Neural-network predictions for real and hypothetical materials (not calculations)

## CdCoSiO4 (P63)
ML-r²SCAN+U results
dE_g/dP: 12 meV/GPa

## antimony(III) oxyfluoride (SbOF) (No. 52)
ML-r2SCAN results
dE_g/dP: -48 meV/GPa

## ZnSi16Ge7 (I-4m2)
ML-r2SCAN results
dE_g/dP: -22 meV/GPa

## NaO5Se (No. 19)
ML-r2SCAN results
dE_g/dP: -13 meV/GPa

## Ga2MgH2F6 (No. 2)
ML-r²SCAN+rVV10 results
dE_g/dP: 6 meV/GPa

## Zn4OSe3 (No. 215)
ML-r2SCAN results
dE_g/dP: 33 meV/GPa

## CuTa2O6 (Pmmm)
ML-r2SCAN results
dE_g/dP: -1 meV/GPa

## GaCoF6 (No. 148)
ML-r²SCAN+U results
dE_g/dP: 17 meV/GPa

## Zn2CaO3 (No. 71)
ML-r2SCAN results
dE_g/dP: 25 meV/GPa

## V3Sr2Ba4N9 (No. 36)
ML-r2SCAN results
dE_g/dP: 11 meV/GPa

## C8H6MnBr2N4 (No. 63)
ML-r²SCAN+rVV10 results
dE_g/dP: -106 meV/GPa

## Mg3Nb2NiO9 (R3)
ML-r²SCAN+U results
dE_g/dP: -7 meV/GPa